Machine-learning estimates, not calculations

Sb(0001) bonded to rock salt-structured NaCl(110) / ML-predicted r2SCAN+rVV10 (remark: this method failed a lab check: a work of adhesion's change between two substrates) / work of separation: 0.25 J m⁻²